These calculated values have been blurred a little, so none is exact

1. beta-Si3N4, N vacancy beside Hf in place of one Si atom: approximate HSE06 0/-1 charge-state transition energy above the VBM 2.52 eV
2. h-BN, Al atom occupying a B site next to a vacant B site: approximate HSE06 (remark: Al_B–v_B(0) has rearranged away from the named sites; v_B can rearrange into a lower defect) association energy for Al_B(0) + v_B(0) → Al_B–v_B(0) 2.59 eV
3. HfO2 (Pca21), Y in place of one Hf atom beside Si on the Hf site: approximate HSE06 (remark: the host may rearrange around Si_Hf–Y_Hf(+2); the host may rearrange around Y_Hf(+1)) fixed-charge binding energy (q = +2) 0.14 eV
4. wurtzite GaN, one C atom in place of a host Ga atom next to S at a site normally held by N: approximate HSE06 +2/+1 level, VBM-referenced 2.67 eV
5. monoclinic ZrO2, Y at a site normally held by Zr immediately neighbouring the N_O substitutional defect: approximate HSE06 fixed-charge binding energy for N_O(+5) + Y_Zr(-1) → N_O–Y_Zr(+4) 1.47 eV
6. wurtzite AlN (P63mc), C on N's site next to Ga on Al's site: approximate HSE06 (remark: C_N–Ga_Al(+5) may not be converged; C_N(+5) may not be converged) energy gain upon C_N(+5) + Ga_Al(0) → C_N–Ga_Al(+5) 0.74 eV
7. bulk 2H-MoS2, nitrogen atom occupying a sulfur site paired with substitutional phosphorus on the sulfur sublattice: approximate HSE06 (remark: N_S–P_S(-2) has its parts in two layers) ε(0/-2) above the valence band maximum 0.14 eV
8. 4H-SiC, V_Si-F_i complex: approximate HSE06 (remark: v_Si–F_i can rearrange into a lower defect; v_Si can rearrange into a lower defect) stabilization energy of the pair in v_Si(0) + F_i(-1) → v_Si–F_i(-1) 3.15 eV
9. cuprite Cu2O, extra H atom between lattice sites directly beside Cl on the O sublattice: approximate HSE06 energy gain upon Cl_O(+1) + H_i(0) → Cl_O–H_i(+1) 0.77 eV
10. InGaZnO4 (P2/m), In vacancy beside N replacing an O atom, an ordered alloy: approximate HSE06 (remark: the host may rearrange around v_In(0)) binding energy with pair and constituents neutral 3.16 eV
11. garnet Y3Al5O12, interstitially diffusing Mg in charge state +2: approximate r2SCAN migration barrier (in all three dimensions) 1 eV
12. diamond cubic Si, Se substituting for Si paired with Zn on the Si site: approximate HSE06 Fermi-level-dependent binding energy at mid-gap 2.39 eV
13. rutile SnO2 (P42/mnm), Al at a site normally held by Sn immediately neighbouring the O monovacancy: approximate HSE06 (remark: at or just beyond a band edge in HSE06) transition level for +1/0 relative to the VBM 2.76 eV
14. diamond-cubic Ge (Fd-3m), silicon substituting for germanium beside substitutional carbon on the germanium sublattice: approximate HSE06 binding energy (positive if they attract) (Fermi level at the conduction band's bottom) -0.02 eV
15. Hf0.5Zr0.5O2 in hafnia's polar orthorhombic form, with Hf and Zr in alternate (001) planes, C_O-W_Hf complex: approximate HSE06 (remark: some electrons of C_O–W_Hf(-5) may be the host's own; some electrons of W_Hf(-3) may be the host's own) energy gain upon C_O(-2) + W_Hf(-3) → C_O–W_Hf(-5) -0.45 eV
16. α-Al2O3 (R-3c), La occupying one Al site paired with La substituting for Al at nearest-neighbour distance: approximate HSE06 ε(+1/0) referenced to the valence band edge 1.29 eV
17. c-In2O3, substitutional Hf on the In sublattice paired with substitutional Zn on the In sublattice: approximate HSE06 association energy for Hf_In(+1) + Zn_In(0) → Hf_In–Zn_In(+1) -0.16 eV
18. zinc-blende GaP (F-43m), nearest-neighbour configuration of Mg occupying one Ga site and the O-on-P substitution: approximate HSE06 binding energy of the neutral pair 2.64 eV
19. β-Ga2O3, C on O's site next to Zn on Ga's site: approximate HSE06 +3/0 thermodynamic level (from VBM) 2.79 eV
20. α-quartz SiO2 (P3221), Mg_Si-Sn_Si complex: approximate HSE06 (remark: the host may rearrange around Mg_Si–Sn_Si(+2); the host may rearrange around Mg_Si–Sn_Si(0)) +2/0 level relative to the VBM 0.42 eV
21. wurtzite ZnO, Hf_i in the +4 charge state: approximate HSE06 migration enthalpy (within the (0 0 1) plane) 2.28 eV
22. zinc-blende AsB (F-43m), interstitial vanadium diffusion, q=+1, unpaired electrons: 2: approximate r2SCAN meta-GGA energy barrier for three-dimensional migration 2.72 eV
23. SrTiO3, interstitial In atoms with charge +3, tetragonal: approximate HSE06 migration barrier (in all three dimensions) 0.81 eV
24. ZB GaAs, boron in place of one gallium atom next to an arsenic vacancy: approximate HSE06 (remark: B_Ga–v_As can rearrange into a lower defect) location of ε(+3/+1) above the valence band edge 0.05 eV